Estimates for ideal, clean interfaces

## Tl(0001) bonded to orthorhombic perovskite-structured NaTaO3(010)
estimated r2SCAN+rVV10 results
remark: this method failed a lab check: a work of adhesion's change between two substrates
work of separation: 0.47 J/m^2